Approximate values from a learned model for materials that may not exist (not calculations)

Formula, Method, Remark, Result
a-Si0.88Y0.12O1.225N0.476, ML-r2SCAN, a learned potential made the glass, predicted gap with tail states 3.6 eV
a-Si26Te18Se56, ML-r²SCAN+D3, a learned potential made the glass, predicted gap without tail states 1.8 eV
amorphous Y50Si36Al14 oxynitride with 31% N, ML-r2SCAN, a learned potential made the glass, predicted gap with tail states 3.4 eV
a-Si0.83Ti0.17O1.15N0.567, ML-HSE06, a learned potential made the glass, predicted gap with tail states 3.1 eV
a-Si0.89Sc0.11O1.775N0.113, ML-HSE06, a learned potential made the glass, predicted gap with tail states 5.2 eV
a-Ge4Si3Sb6Te87, ML-HSE06, a learned potential made the glass, predicted gap without tail states 1.2 eV
a-(Al2O3)0.315(La2O3)0.26(SiO2)0.299(TiO2)0.126, ML-r2SCAN, a learned potential made the glass, predicted gap with tail states 3.7 eV
amorphous As20Ga11Si10S59, ML-r²SCAN+D3, a learned potential made the glass, predicted gap without tail states 2.1 eV
a-Si0.96Sc0.04O1.053N0.618, ML-r2SCAN, a learned potential made the glass, predicted gap with tail states 3.3 eV
a-Ge23Sb20Te45Se12, ML-r²SCAN+D3, a learned potential made the glass, predicted gap without tail states 1.0 eV
a-Si0.58Li0.3Ti0.12O1.186N0.243, ML-r2SCAN, a learned potential made the glass, predicted gap with tail states 2.4 eV
a-Ga6Ge20As27Te8S39, ML-HSE06, a learned potential made the glass, predicted gap without tail states 2.0 eV
a-Ta8As5S87, ML-HSE06, a learned potential made the glass, predicted gap without tail states 2.7 eV
amorphous As35Ta14Se36S15, ML-r²SCAN+D3, a learned potential made the glass, predicted gap without tail states 1.6 eV
amorphous Ga76La24 oxynitride with 12% N, ML-r2SCAN, a learned potential made the glass, predicted gap with tail states 3.0 eV
a-Ge8Si13Se79, ML-r²SCAN+D3, a learned potential made the glass, predicted gap without tail states 1.9 eV
a-Ge41Si30Se29, ML-HSE06, a learned potential made the glass, predicted gap without tail states 1.8 eV
a-Si15P38Te17Se30, ML-r²SCAN+D3, a learned potential made the glass, predicted gap without tail states 1.5 eV
a-Si0.65Y0.35O1.419N0.27, ML-r2SCAN, a learned potential made the glass, predicted gap with tail states 3.9 eV
a-Ge8Sb10S82, ML-HSE06, a learned potential made the glass, predicted gap without tail states 2.6 eV
amorphous Si96Al4 oxide, ML-HSE06, a learned potential made the glass, predicted gap with tail states 6.3 eV
a-Ge24As7Se69, ML-r²SCAN+D3, a learned potential made the glass, predicted gap without tail states 1.8 eV
a-(Al2O3)0.559(SiO2)0.305(Y2O3)0.136, ML-r2SCAN, a learned potential made the glass, predicted gap with tail states 4.4 eV
amorphous La47Mg28Si25 oxide, ML-r2SCAN, a learned potential made the glass, predicted gap with tail states 4.2 eV
amorphous As81Y19 oxide, ML-r2SCAN, a learned potential made the glass, predicted gap with tail states 3.5 eV
a-Ga11Si43As14Se32, ML-HSE06, a learned potential made the glass, predicted gap without tail states 2.1 eV
a-As22Sb17Te30Se31, ML-r²SCAN+D3, a learned potential made the glass, predicted gap without tail states 1.2 eV
a-Ge33As21Se46, ML-HSE06, a learned potential made the glass, predicted gap without tail states 1.9 eV
a-Ga8As30Se62, ML-HSE06, a learned potential made the glass, predicted gap without tail states 2.1 eV
a-Si9Te33Se58, ML-r²SCAN+D3, a learned potential made the glass, predicted gap without tail states 1.2 eV
a-Ga49As6Te30Se15, ML-r²SCAN+D3, a learned potential made the glass, predicted gap without tail states 1.6 eV
a-Ge39Si27Se20S14, ML-r²SCAN+D3, a learned potential made the glass, predicted gap without tail states 1.4 eV